Rough figures, taken from calculations and perturbed at random

## bixbyite Y2O3, Ca_Y-Ge_Y pair
approximate HSE06 results
+2/+1 level, VBM-referenced: 0.93 eV

## HfZrO4 (space group Pc), interstitial O, an ordered alloy
approximate HSE06 results
energy of the 0/-2 transition above the valence band top: 2.48 eV